BaSnF6 (11-20) (R-3) grown on AlGaAs2 (001) (P-4m2) [zincblende (100)] was studied in ML-r2SCAN+rVV10 (remark: this method failed a lab check), where its W_sep equals 0.33 J/m².

Within ML-r2SCAN+rVV10, Ga2Te5 (121) (I4/m) grown on Nb4O5 (201) (P4_2/nmc) (remark: this method failed a lab check) is found to have a W_sep of 1.36 J/m².

Within ML-r2SCAN+rVV10, Ba4Ta2O9 (10-12) (P6_3/m) grown on BaTe (100) (Fm-3m), coincidence cell 2 (remark: this method failed a lab check) is found to have a W_sep of 0.57 J/m².

Within ML-r2SCAN+rVV10, HfO2 (100) (Pca2_1) grown on BaAgP (0001) (P6_3/mmc) (remark: this method failed a lab check) is found to have a W_sep of 0.56 J/m².

Within ML-r2SCAN+rVV10, CuSe2 (010) (Pnnm) grown on RbTmS2 (10-14) (R-3m) (remark: this method failed a lab check) is found to have a W_sep of 0.41 J/m².

P63/mmc BN(0001) on I4mm BaSrTi2O6(110) [perovskite (100)] was studied in ML-r2SCAN+rVV10 (remark: this method failed a lab check), where its W_sep equals 0.47 J/m².

AlSb (110) (F-43m) grown on La3TaO7 (110) (Cmcm), coincidence cell 2 was studied in ML-r2SCAN+rVV10 (remark: this method failed a lab check), where its W_sep equals 1.12 J/m².

Within ML-r2SCAN+rVV10, Li2Se (110) (Fm-3m) grown on KInTe2 (100) (I4/mcm) (remark: this method failed a lab check) is found to have a W_sep of 0.32 J/m².

R3m NiS(02-21) on P63mc GaN(10-10) was studied in ML-r2SCAN+rVV10 (remark: this method failed a lab check), where its W_sep equals 1.38 J/m².

IrO2 (101) (P4_2/mnm) grown on CaMg2Sb2 (0001) (P-3m1) was studied in ML-r2SCAN+rVV10 (remark: this method failed a lab check), where its W_sep equals 1.94 J/m².

Within ML-r2SCAN+rVV10, BaSiF6 (11-20) (R-3m) grown on NaHoS2 (10-14) (R-3m) (remark: this method failed a lab check) is found to have a W_sep of 0.44 J/m².

Hf (10-10) (P6_3/mmc) grown on NaBr (100) (Fm-3m) was studied in ML-r2SCAN+rVV10 (remark: this method failed a lab check), where its W_sep equals 0.61 J/m².

Within ML-r2SCAN+rVV10, I41/amd BaCu2O2(100) on Fd-3m Si(100) (remark: this method failed a lab check) is found to have a W_sep of 1.86 J/m².

BaMg2Sb2 (0001) (P-3m1) grown on InBO3 (10-11) (R-3c) was studied in ML-r2SCAN+rVV10 (remark: this method failed a lab check), where its W_sep equals 1.45 J/m².

TaO2 (100) (P4_2/mnm) grown on MoSe2 (0001) (P6_3/mmc) was studied in ML-r2SCAN+rVV10 (remark: this method failed a lab check), where its W_sep equals 0.27 J/m².

HfIr3 (111) (Pm-3m) grown on Lu2SiO5 (11-1) (C2/c) was studied in ML-r2SCAN+rVV10 (remark: this method failed a lab check), where its W_sep equals 1.65 J/m².

KI (110) (Fm-3m) grown on ZrSiO4 (110) (I4_1/amd) was studied in ML-r2SCAN+rVV10 (remark: this method failed a lab check), where its W_sep equals 0.43 J/m².

Within ML-r2SCAN+rVV10, YSi2 (11-20) (P6/mmm) grown on Al2Ge2O7 (100) (C2/c) (remark: this method failed a lab check) is found to have a W_sep of 1.19 J/m².

Within ML-r2SCAN+rVV10, Ti6Ge5 (110) (Ibam) grown on ZrS3 (001) (P2_1/m) (remark: this method failed a lab check) is found to have a W_sep of 1.89 J/m².

Ba2Nb5O9 (001) (P4/mmm) grown on AlAsO4 (0001) (P3_121) was studied in ML-r2SCAN+rVV10 (remark: this method failed a lab check), where its W_sep equals 1.87 J/m².

Fm-3m Pt(111) on F-43m HoSiSb(110) was studied in ML-r2SCAN+rVV10 (remark: this method failed a lab check), where its W_sep equals 3.67 J/m².

Ag (100) (Fm-3m) grown on SrO2 (001) (I4/mmm) was studied in ML-r2SCAN+rVV10 (remark: this method failed a lab check), where its W_sep equals 0.80 J/m².

C2/m HgCdO2(11-1) on P-3m1 CaZn2As2(10-11) was studied in ML-r2SCAN+rVV10 (remark: this method failed a lab check), where its W_sep equals 0.85 J/m².

Nd2O2Te (102) (I4/mmm) grown on OsSi (100) (P2_13) was studied in ML-r2SCAN+rVV10 (remark: this method failed a lab check), where its W_sep equals 1.72 J/m².

P4/nmm WO3(001) on P4/nmm LaSF(001) was studied in ML-r2SCAN+rVV10 (remark: this method failed a lab check), where its W_sep equals 0.60 J/m².

Within ML-r2SCAN+rVV10, Zr5Te6 (11-20) (P-3m1) grown on La3TaO7 (100) (Cmcm) (remark: this method failed a lab check) is found to have a W_sep of 1.37 J/m².

Hf5Al3N (10-10) (P6_3/mcm) grown on NiF2 (100) (P4_2/mnm) was studied in ML-r2SCAN+rVV10 (remark: this method failed a lab check), where its W_sep equals 2.10 J/m².

Ni3P (110) (I-4) grown on SrTiO3 (110) (Pm-3m) was studied in ML-r2SCAN+rVV10 (remark: this method failed a lab check), where its W_sep equals 1.12 J/m².

Within ML-r2SCAN+rVV10, BaO2 (001) (I4/mmm) grown on BaGeO3 (001) (P2_12_12_1) (remark: this method failed a lab check) is found to have a W_sep of 0.55 J/m².

PtGe (011) (Pnma) grown on LaTe (100) (Fm-3m) was studied in ML-r2SCAN+rVV10 (remark: this method failed a lab check), where its W_sep equals 1.61 J/m².

Within ML-r2SCAN+rVV10, P63/mmc CuScO2(10-10) on F-43m TmNiSb(110), fit 2 (remark: this method failed a lab check) is found to have a W_sep of 1.38 J/m².

Within ML-r2SCAN+rVV10, P63/mmc V2AlC(0001) on Fm-3m TiN(100) (remark: this method failed a lab check) is found to have a W_sep of 3.10 J/m².